Task: estimate the ML-r2SCAN with HSE06's shift result for amorphous Si82Ca18 oxynitride with 54% N (remark: a learned potential made the glass; this method failed a lab check).
Answer: predicted Tauc gap 5.1 eV

Q: What does ML-r2SCAN with HSE06's shift give for amorphous Ge10Se40S50 (remark: a learned potential made the glass; this method failed a lab check)?
A: The predicted Tauc gap is 1.9 eV.